{"compound": "amorphous Si53Al38Ti9 oxynitride with 7% N", "method": "ML-r²SCAN", "remark": "a learned potential made the glass", "estimated gap with tail states [eV]": 2.64}
{"compound": "glassy Y0.4Si0.37Mg0.23O1.57", "method": "ML-HSE06", "remark": "a learned potential made the glass", "estimated gap with tail states [eV]": 5.48}
{"compound": "glassy Si0.55La0.45O1.78", "method": "ML-r²SCAN", "remark": "a learned potential made the glass", "estimated gap with tail states [eV]": 4.56}
{"compound": "glassy silicon scandium titanium oxynitride (Si0.85Sc0.1Ti0.05O1.442N0.338)", "method": "ML-HSE06", "remark": "a learned potential made the glass", "estimated gap with tail states [eV]": 3.86}